Estimates for ideal, clean interfaces

R-3c LaCuO3(01-12) on Im-3m Mo(110) / surrogate r2SCAN+rVV10 / work of separation 5.8 J/m²
P42/mnm CoGa3(001) on Fm-3m NdSb(100) / surrogate r2SCAN+rVV10 / work of separation 1.87 J/m²
Sr3GeO(010) [Pnma]/MgSiN2(010) [Pna21] stack / surrogate r2SCAN+rVV10 / work of separation 1.64 J/m²
P6/mmm TiB2(10-12) on I-42d AgGaSe2(101) / surrogate r2SCAN+rVV10 (remark: this method failed a lab check: work of separation) / work of separation 2.54 J/m²
P-3m1 CaMg2N2(0001) on P63/mmc LaSeF(0001) / surrogate r2SCAN+rVV10 / work of separation 0.58 J/m²
P-31m BaSb2O6(11-20) on P-3m1 Tm2O2S(01-11) / surrogate r2SCAN+rVV10 / work of separation 1.14 J/m²
PtIn2(111) [Fm-3m]/LaPd3(111) [Pm-3m] stack / surrogate r2SCAN+rVV10 / work of separation 1.93 J/m²
LaRh2(100) [Fd-3m]/VIr3(100) [Pm-3m] stack / surrogate r2SCAN+rVV10 / work of separation 4.85 J/m²
NiSb(10-10) [P63/mmc]/LiNbO2(0001) [P63/mmc] stack / surrogate r2SCAN+rVV10 (remark: this method failed a lab check: work of separation) / work of separation 0.88 J/m²
Fm-3m YB12(110) on Pm-3m YbHg(110) / surrogate r2SCAN+rVV10 / work of separation 2.99 J/m²
RbLuO2(0001) [R-3m]/TlF(001) [Pbcm] stack / surrogate r2SCAN+rVV10 / work of separation 0.26 J/m²
R-3m KErS2(0001) on Fd-3m Si(100) / surrogate r2SCAN+rVV10 / work of separation 0.36 J/m²
YMg(100) [Pm-3m]/TaB2(10-12) [P6/mmm] stack / surrogate r2SCAN+rVV10 / work of separation 3.45 J/m²
Cmcm CaAg(001) on Pm-3m ScAl3(111) / surrogate r2SCAN+rVV10 / work of separation 1.69 J/m²
NbAs2(20-1) [C2/m]/MgAl2C2(0001) [P-3m1] stack / surrogate r2SCAN+rVV10 (remark: this method failed a lab check: work of separation) / work of separation 1.26 J/m²
Pd(111) coating on LaInO3(100) / surrogate r2SCAN+rVV10 (remark: this method failed a lab check: a work of adhesion's change between two substrates) / work of separation 1.63 J/m²
Pnma NdScO3(100) on Pnma NaMgF3(010) / surrogate r2SCAN+rVV10 / work of separation 1.05 J/m²
TiAl(001) [P4/mmm]/Cu3NbSe4(100) [P-43m] stack / surrogate r2SCAN+rVV10 (remark: this method failed a lab check: work of separation) / work of separation 2.83 J/m²
MgAg(110) [Pm-3m]/HfH2(112) [I4/mmm] stack / surrogate r2SCAN+rVV10 / work of separation 2.14 J/m²
V2GaC(10-10) [P63/mmc]/BaAg2(011) [Imma] stack / surrogate r2SCAN+rVV10 / work of separation 1.15 J/m²
Fm-3m Fe3Al(100) on Im-3m Mo(100) / surrogate r2SCAN+rVV10 / work of separation 5.06 J/m²
Ag(111) [Fm-3m]/CaTiO3(100) [Pnma] stack / surrogate r2SCAN+rVV10 (remark: this method failed a lab check: work of separation) / work of separation 0.77 J/m²
Bi2Te2Se(0001) [R-3m]/Bi2O2S(011) [Pnnm] stack / surrogate r2SCAN+rVV10 / work of separation 0.3 J/m²
Rh(111) coating on NiSi(011) / surrogate r2SCAN+rVV10 (remark: this method has passed no lab check, and failed one on pairs that react) / work of separation 4.38 J/m²